Rb2HTeI in R3m was studied in ML-r²SCAN and r²SCAN+rVV10, where its electronic permittivity equals 2.99. MgZnSnF6 in P312 was studied in ML-DFT (r2SCAN), where its electronic permittivity equals 2.62.